{"formula": "Sc(H₂PO₄)₃", "sg": "R3c, no. 161", "xc": "ML-r2SCAN", "zero-point energy [meV per atom]": 152}
{"formula": "Y(TeO₃)F", "sg": "P2₁/c, no. 14", "xc": "ML-r2SCAN", "zero-point energy [meV per atom]": 59}
{"formula": "Li2NaAlO3", "sg": "Cmme", "xc": "ML-r2SCAN", "zero-point energy [meV per atom]": 77}
{"formula": "LuCO₃", "sg": "Pnma, no. 62", "xc": "ML-r2SCAN", "zero-point energy [meV per atom]": 99}
{"formula": "Na6GeSe4", "sg": "P63mc", "xc": "ML-r2SCAN", "zero-point energy [meV per atom]": 24}
{"formula": "X1-Y₂SiO₅", "xc": "ML-r2SCAN", "zero-point energy [meV per atom]": 77}
{"formula": "Ti₂V₃Pt₄Rh₃O₂₄", "sg": "P1, no. 1", "xc": "ML-r²SCAN+U", "zero-point energy [meV per atom]": 75}
{"formula": "AgAlCr4S8", "sg": "F-43m", "xc": "ML-r2SCAN", "zero-point energy [meV per atom]": 47}